According to ML-r2SCAN+rVV10, Pm-3m MgPd(111) on Fm-3m Au(111), fit 2 (remark: this method failed a lab check) has an ideal work of separation (W_sep) of 2.6 J/m².
According to ML-r2SCAN+rVV10, amorphous Sn60Fe20Zn20 oxide (remark: a learned potential made the glass) has an E of 120 GPa.